## CuTiTaO5 [No. 12], O self-interstitial (O_i)
ML-r2SCAN with HSE06 band edges results
remark: further charges may be stable
(1−/0) thermodynamic transition level above the valence band edge: 0.98 eV

## GeS2 [No. 1], Ge self-interstitial (Ge_i)
ML-hybrid DFT (HSE06) results
remark: further charges may be stable
(1−/0) thermodynamic transition level above the valence band edge: 2.44 eV

## GeSeS [No. 14], F substituting for Se (F_Se)
ML-r2SCAN+rVV10 with HSE06 band edges results
remark: further charges may be stable
(1−/0) thermodynamic transition level above the valence band edge: 1.40 eV

## BiOF [No. 14], F monovacancy (V_F)
ML-r2SCAN with HSE06 band edges results
remark: further charges may be stable
(1−/0) thermodynamic transition level above the valence band edge: 3.60 eV

## BeZn2P2 [P42/mnm], P vacancy
ML-hybrid DFT (HSE06) results
remark: further charges may be stable
(1−/0) thermodynamic transition level above the valence band edge: 0.95 eV

## Sr2GeO4 [No. 14], In substituting for Ge (In_Ge)
ML-hybrid DFT (HSE06) results
remark: further charges may be stable
(1−/0) thermodynamic transition level above the valence band edge: 1.51 eV

## MgSe [No. 225], N substituting for Se (N_Se)
ML-DD-RSH-CAM results
remark: further charges may be stable
(1−/0) thermodynamic transition level above the valence band edge: 0.54 eV

## RuAs4 [No. 14], As monovacancy (V_As)
ML-hybrid DFT (HSE06) results
remark: further charges may be stable
(1−/0) thermodynamic transition level above the valence band edge: 0.53 eV

## GaAl4Sb5 [No. 44], Mg substituting for Ga (Mg_Ga)
ML-DD-RSH-CAM results
remark: further charges may be stable
(1−/0) thermodynamic transition level above the valence band edge: 0.01 eV

## In26GaP27 [No. 216], Mg substituting for Ga (Mg_Ga)
ML-hybrid DFT (HSE06) results
remark: further charges may be stable
(1−/0) thermodynamic transition level above the valence band edge: 0.03 eV

## Sr(SCN)2 [No. 15], interstitial H (H_i)
ML-hybrid DFT (HSE06) results
remark: further charges may be stable
(1−/0) thermodynamic transition level above the valence band edge: 2.67 eV

## HfC4O4 [No. 72], O monovacancy (V_O)
ML-DD-RSH-CAM results
remark: further charges may be stable
(1−/0) thermodynamic transition level above the valence band edge: 3.04 eV

## Al4GeO7 [No. 31], Al antisite on the Ge site (Al_Ge)
ML-DD-RSH-CAM results
remark: further charges may be stable
(1−/0) thermodynamic transition level above the valence band edge: 6.02 eV

## LaSiBO5 stillwellite [No. 144], La monovacancy (V_La)
ML-DD-RSH-CAM results
remark: further charges may be stable
(1−/0) thermodynamic transition level above the valence band edge: 2.62 eV

## Tl2BaP4O12 [I-4], O on Tl's site
ML-r2SCAN with HSE06 band edges results
remark: further charges may be stable
(1−/0) thermodynamic transition level above the valence band edge: 1.67 eV

## Li2PaNpN4 [No. 119], N self-interstitial (N_i)
ML-hybrid DFT (HSE06) results
remark: further charges may be stable
(1−/0) thermodynamic transition level above the valence band edge: 1.13 eV

## BaSb2F12 [No. 2], S substituting for F (S_F)
ML-r2SCAN+rVV10 with HSE06 band edges results
remark: further charges may be stable
(1−/0) thermodynamic transition level above the valence band edge: 5.87 eV

## ScAlO3 [No. 62], Cl substituting for O (Cl_O)
ML-hybrid DFT (HSE06) results
remark: further charges may be stable
(1−/0) thermodynamic transition level above the valence band edge: 6.30 eV

## CuGa3As2Te2 [No. 115], Fe substituting for Ga (Fe_Ga)
ML-r2SCAN+rVV10 with HSE06 band edges results
remark: further charges may be stable
(1−/0) thermodynamic transition level above the valence band edge: 0.28 eV

## CaMg3SiN4 [No. 88], Li substituting for Mg (Li_Mg)
ML-r2SCAN with HSE06 band edges results
remark: further charges may be stable
(1−/0) thermodynamic transition level above the valence band edge: 0.77 eV

## C3H7ClN6 [C2/m], interstitial C
ML-r2SCAN+rVV10 with HSE06 band edges results
remark: further charges may be stable
(1−/0) thermodynamic transition level above the valence band edge: 3.42 eV

## Sr9Cu2Pd4O14 [C2/m], Cu vacancy
ML-r2SCAN with HSE06 band edges results
remark: further charges may be stable
(1−/0) thermodynamic transition level above the valence band edge: 0.65 eV

## Mg5ZnO6 [No. 12], N substituting for O (N_O)
ML-r2SCAN with HSE06 band edges results
remark: further charges may be stable
(1−/0) thermodynamic transition level above the valence band edge: 2.16 eV

## Mg8B5N10Cl [No. 74], B monovacancy (V_B)
ML-r2SCAN with HSE06 band edges results
remark: further charges may be stable
(1−/0) thermodynamic transition level above the valence band edge: 3.23 eV

## Rb2ZrSi3O9 [No. 12], Ni substituting for Zr (Ni_Zr)
ML-r2SCAN with HSE06 band edges results
remark: further charges may be stable
(1−/0) thermodynamic transition level above the valence band edge: 1.83 eV

## Sn2O(CN2) [Pccn], Sb on Sn's site
ML-r2SCAN with HSE06 band edges results
remark: further charges may be stable
(1−/0) thermodynamic transition level above the valence band edge: 1.46 eV

## ScSbTe3 [No. 62], Mg substituting for Sc (Mg_Sc)
ML-r2SCAN+rVV10 with HSE06 band edges results
remark: further charges may be stable
(1−/0) thermodynamic transition level above the valence band edge: 0.00 eV

## Ag2Al2Se3S [No. 5], Co substituting for Al (Co_Al)
ML-r2SCAN with HSE06 band edges results
remark: further charges may be stable
(1−/0) thermodynamic transition level above the valence band edge: 0.88 eV

## BiVO4 [I41/a], Ge on V's site
ML-r2SCAN with HSE06 band edges results
remark: further charges may be stable
(1−/0) thermodynamic transition level above the valence band edge: 0.41 eV

## ScAl3C3 [No. 194], Mg substituting for Sc (Mg_Sc)
ML-DD-RSH-CAM results
remark: further charges may be stable
(1−/0) thermodynamic transition level above the valence band edge: 0.00 eV

## Pd(NO3)2 [No. 14], S substituting for O (S_O)
ML-hybrid DFT (HSE06) results
remark: further charges may be stable
(1−/0) thermodynamic transition level above the valence band edge: 2.93 eV

## Sr2In2O5 [No. 12], N substituting for O (N_O)
ML-r2SCAN with HSE06 band edges results
remark: further charges may be stable
(1−/0) thermodynamic transition level above the valence band edge: 1.61 eV